Machine-learning estimates, not calculations

Crystal & Symmetry & Case & Method & Result \\
\hline
monoclinic hafnium dioxide & P2_1/c, no. 14 & (N_O + N_O) complex & ML-HSE & binding energy of the complex ((N_O–N_O)⁺² from N_O⁰ + N_O⁺², energy cost of separating the pair) 3.17 eV \\
β-silicon carbide & - & (P_Si + Ge_Si) complex & surrogate HSE & binding energy of the complex (Fermi energy at the valence band edge, energy cost of separating the pair) -0.01 eV \\